TaNi₂SbP [Pc] by ML-DFT (r2SCAN) => DOS at the Fermi level 0.503 per eV per atom
tetragonal Ca₂ZnN₂ (001)/orthorhombic BaSiO₃ (001) stack by ML-r2SCAN+rVV10 => interfacial dipole 0.00 eV
LaPt₂Zr₃ [Cmcm] by ML-DFT (r2SCAN) => reflectivity for light of wavelength 450 nm 50.5 %
LiLaCdSeO₆ [R3] by ML-r2SCAN+rVV10 => net magnetic moment μ 0.000 μB per atom
Ca₂AuZn₃ [Fmmm] by ML-DFT (r2SCAN) => unscreened plasma energy (minimum over polarisation directions) 5.08 eV
Cs₂Ba₂(CO₃)₃ [I2₁3] by ML-r2SCAN shifted to the HSE06 gap => Abbe's number 59.1
In₀.₆₈₇₅Ga₀.₃₁₂₅As/In₀.₅Al₀.₅As₀.₈₁₂₅P₀.₁₈₇₅ heterojunction grown on InP(001) by ML-HSE06 + SOC => estimated bandgap of In₀.₆₈₇₅Ga₀.₃₁₂₅As 0.475 eV
Ti5Al4I4 [I4/mcm] by ML-r2SCAN+rVV10 => net magnetic moment μ 0.001 μB per atom